# Output of a DFT surrogate (not calculations)

Calculations on a film of Pb (111) on ZrSi2 (111) with ML-r²SCAN+rVV10 (remark: this method failed a lab check) yield an interfacial cleavage energy of 1.05 J/m^2. Calculations on chlorine in silver at 600 K with ML-DFT-r2SCAN yield a ΔG_seg (bulk → GB) of -0.49 eV. With ML-DFT-r2SCAN, we obtain for Hf2ZrV3 (P4332, cubic) a B_0 of 102 GPa. With ML-DFT-r2SCAN, we obtain for Hf and Ge on each other's sites in Rb2GeHf3O9 (P63/m, hexagonal) (charge: 0) a swap energy ΔE_swap for two nearby atoms of 0.80 eV. Calculations on Cu3NiAgPt3 (P21/m, monoclinic) with ML-DFT-r2SCAN yield an ω_p of 4.65 eV. With ML-r²SCAN+rVV10, we obtain for amorphous Te78Ge12Si10 (remark: a learned potential made the glass) a formation energy per atom of 0.07 eV/atom. Calculations on Mn2N3 (Pbca, orthorhombic) with ML-DFT-r2SCAN yield a heat of formation of -0.14 eV/atom. With ML-DFT-r2SCAN, we obtain for YTi4N5 (P21/m, monoclinic) a predicted bandgap of 0.00 eV. Calculations on Sr2InS4 (P-1, triclinic) with ML-r²SCAN+rVV10 yield a m_e* of 0.80 m_e. Calculations on Zn4ZrIn7 (P-3m1, trigonal) with ML-DFT-r2SCAN yield an ω_p of 5.41 eV. With ML-DFT-r2SCAN, we obtain for MoRh3Al2 (P4/mmm) an ω_p of 5.19 eV. Calculations on cubic ScF3 (100)/orthorhombic SrHfO3 (010) with ML-r²SCAN+rVV10 with HSE06 band edges yield a ΔE_v (film relative to the substrate) of -2.77 eV. Calculations on a neutral N vacancy (Vac(N)) in TiV5N3 (Cm, monoclinic) (under nitrogen-rich conditions) with ML-DFT-PBEsol yield an energy of formation of 3.41 eV. With ML-r²SCAN+rVV10, we obtain for In12TiO20 (I23) a B_0 of 155 GPa. With ML-HSE06 with spin–orbit coupling, we obtain for the interface of GaAsSb (Sb fraction 0.625) with InPSb (Sb fraction 0.125), (110) orientation, at the in-plane lattice constant of InP0.875Sb0.125 (remark: this method failed a lab check) a ΔE_c (second layer relative to the first layer) of -0.22 eV. With ML-DFT-r2SCAN, we obtain for HgMgTa2O7 (C2) an effective mass of a hole (m*_h) of 2.35 m_e.